Properties predicted by machine learning for possibly hypothetical materials (not calculations)

When crystalline TaOs on an a-Al2O3 substrate is calculated with ML-DFT-r2SCAN (remark: a learned potential made the glass; this method failed a lab check), the effective work function is 4.37 eV.

When crystalline W3TiC4 on an a-Al2O3 substrate is calculated with ML-DFT-r2SCAN (remark: a learned potential made the glass; this method failed a lab check), the effective work function is 4.18 eV.

We ran ML-DFT-r2SCAN on largely disordered NbBa on amorphous ZrO2 with 7 O/nm² between them (remark: a learned potential made the glass; this method failed a lab check) and found that its effective work function is 3.38 eV.

When Ir3Sc on amorphous HfSiO4 is calculated with ML-DFT-r2SCAN (remark: a learned potential made the glass; this method failed a lab check), the effective work function is 4.31 eV.

We ran ML-DFT-r2SCAN on MoTi on an a-ZrO2 substrate, interfacial oxygen 2 nm⁻² (remark: a learned potential made the glass; this method failed a lab check) and found that its effective work function is 3.79 eV.

When largely disordered Au3Ir on an a-HfO2 substrate, interfacial oxygen 2 nm⁻² is calculated with ML-DFT-r2SCAN (remark: a learned potential made the glass; this method failed a lab check), the effective work function is 5.75 eV.

We ran ML-DFT-r2SCAN on crystalline Al3W on an a-SiO2 substrate (remark: a learned potential made the glass; this method failed a lab check) and found that its effective work function is 3.97 eV.

When NiV on an a-HfO2 substrate, interfacial oxygen 4.5 nm⁻² is calculated with ML-DFT-r2SCAN (remark: a learned potential made the glass; this method failed a lab check), the effective work function is 4.37 eV.

We ran ML-DFT-r2SCAN on crystalline Hf3TaN4 on an a-Al2O3 substrate, interfacial oxygen 2 nm⁻² (remark: a learned potential made the glass; this method failed a lab check) and found that its effective work function is 4.51 eV.

When largely disordered NiAg on amorphous ZrO2 with 7 O/nm² between them is calculated with ML-DFT-r2SCAN (remark: a learned potential made the glass; this method failed a lab check), the effective work function is 5.49 eV.

When AlTl on an a-Al2O3 substrate is calculated with ML-DFT-r2SCAN (remark: a learned potential made the glass; this method failed a lab check), the effective work function is 3.64 eV.

When crystalline V3Ta on an a-ZrO2 substrate is calculated with ML-DFT-r2SCAN (remark: a learned potential made the glass; this method failed a lab check), the effective work function is 3.65 eV.

We ran ML-DFT-r2SCAN on Ta3V on amorphous ZrO2 (remark: a learned potential made the glass; this method failed a lab check) and found that its effective work function is 3.92 eV.

We ran ML-DFT-r2SCAN on crystalline Tc3HfC4 on an a-HfO2 substrate, interfacial oxygen 2 nm⁻² (remark: a learned potential made the glass; this method failed a lab check) and found that its effective work function is 4.16 eV.

When Pb3Ti on amorphous Al2O3 with 2 O/nm² between them is calculated with ML-DFT-r2SCAN (remark: a learned potential made the glass; this method failed a lab check), the effective work function is 4.11 eV.

When Ga on an a-HfO2 substrate, interfacial oxygen 2 nm⁻² is calculated with ML-DFT-r2SCAN (remark: a learned potential made the glass; this method failed a lab check), the effective work function is 4.26 eV.

We ran ML-DFT-r2SCAN on BiY on an a-ZrO2 substrate (remark: a learned potential made the glass; this method failed a lab check) and found that its effective work function is 3.53 eV.

We ran ML-DFT-r2SCAN on crystalline Ru3W on an a-HfO2 substrate, interfacial oxygen 4.5 nm⁻² (remark: a learned potential made the glass; this method failed a lab check) and found that its effective work function is 4.69 eV.

When V3Ti on an a-Al2O3 substrate is calculated with ML-DFT-r2SCAN (remark: a learned potential made the glass; this method failed a lab check), the effective work function is 3.76 eV.

When MoZn on an a-HfSiO4 substrate is calculated with ML-DFT-r2SCAN (remark: a learned potential made the glass; this method failed a lab check), the effective work function is 4.11 eV.

We ran ML-DFT-r2SCAN on crystalline PtW on an a-ZrO2 substrate, interfacial oxygen 2 nm⁻² (remark: a learned potential made the glass; this method failed a lab check) and found that its effective work function is 4.49 eV.

When Zr3Y on an a-SiO2 substrate is calculated with ML-DFT-r2SCAN (remark: a learned potential made the glass; this method failed a lab check), the effective work function is 3.35 eV.

When largely disordered Ca3Mo on amorphous Al2O3 with 4.5 O/nm² between them is calculated with ML-DFT-r2SCAN (remark: a learned potential made the glass; this method failed a lab check), the effective work function is 3.13 eV.

We ran ML-DFT-r2SCAN on crystalline Hf3Zr on an a-Al2O3 substrate (remark: a learned potential made the glass; this method failed a lab check) and found that its effective work function is 3.60 eV.

We ran ML-DFT-r2SCAN on Y3Pt on amorphous HfSiO4 (remark: a learned potential made the glass; this method failed a lab check) and found that its effective work function is 3.71 eV.

When TiTa on an a-Al2O3 substrate is calculated with ML-DFT-r2SCAN (remark: a learned potential made the glass; this method failed a lab check), the effective work function is 3.75 eV.

When Au3La on an a-ZrO2 substrate, interfacial oxygen 7 nm⁻² is calculated with ML-DFT-r2SCAN (remark: a learned potential made the glass; this method failed a lab check), the effective work function is 4.61 eV.

We ran ML-DFT-r2SCAN on GaSi3 on amorphous Al2O3 with 7 O/nm² between them (remark: a learned potential made the glass; this method failed a lab check) and found that its effective work function is 4.28 eV.

We ran ML-DFT-r2SCAN on crystalline TlC on an a-HfO2 substrate, interfacial oxygen 4.5 nm⁻² (remark: a learned potential made the glass; this method failed a lab check) and found that its effective work function is 4.66 eV.

When crystalline Zr3ScC4 on amorphous ZrO2 is calculated with ML-DFT-r2SCAN (remark: a learned potential made the glass; this method failed a lab check), the effective work function is 3.63 eV.

We ran ML-DFT-r2SCAN on BiAu on amorphous Al2O3 (remark: a learned potential made the glass; this method failed a lab check) and found that its effective work function is 4.28 eV.

We ran ML-DFT-r2SCAN on Re3Lu on an a-HfO2 substrate (remark: a learned potential made the glass; this method failed a lab check) and found that its effective work function is 3.49 eV.